formula	symmetry	theory	predicted energy band gap [eV]
AgBi2O4	No. 130	ML-HSE06	1.8
Ti3Mn5Al	P63/mcm	ML-HSE06	0.0
BaMg2Zn2	No. 139	ML-HSE06	0.0
Ge5SbTe4	I4/mmm	ML-HSE06	0.0
Ce4As2S3	No. 12	ML-HSE06	0.4
Li2CuTaS4	No. 111	ML-HSEsol	3.4
Gd5Mo2O12	C2/m	ML-HSE06	1.5
Zn15Ba2Si15As32	No. 81	ML-HSE06	1.2
In6SnTe10	C2	ML-HSE06	1.5
Co2Pt	No. 141	ML-HSE06	0.0
LaTiNbO6	No. 143	ML-HSE06	5.2
KSbSeO6	No. 149	ML-HSE06	4.5
GeSiAsSb	P3m1	ML-HSE06	0.3
NaScTe2	P63/mmc	ML-GW (G0W0 from r2SCAN)	1.9
CaGaCu2P2	No. 164	ML-HSE06	0.0
NaBiNiTeO6	P21	ML-HSE06	4.0
AgSn4(PO4)6	No. 2	ML-HSE06	1.6
Cs3LiCu2Te2S	Cmcm	ML-HSE06	2.6
Ba2LaRhO6	Fm-3m	ML-HSE06	0.8
Ag3ZrCl2F6	No. 142	ML-HSE06	0.0
Be9Ga3Ni3Te12As4Se	No. 8	ML-HSE06	0.3
NaCaSbTe3	No. 8	ML-HSE06	1.2
CsRe8Po8Se8Cl31	P1	ML-HSE06+D3	1.9
Na2ZnH4	No. 62	ML-HSE06	5.1
Zn2TiON2	P63mc	ML-HSE06	3.4
LiBaBO3	No. 174	ML-HSE06	5.5
ScF3	No. 227	ML-HSE06	9.1
Ge8Ag7TcO23F	P1	ML-HSE06	1.5
Zn4BPS4	No. 31	ML-HSE06	3.1
Ra3BaSn2O6	No. 31	ML-HSE06	2.7
NiInGe	No. 11	ML-HSE06	0.0
NaAlSn2S4	No. 121	ML-HSE06	1.5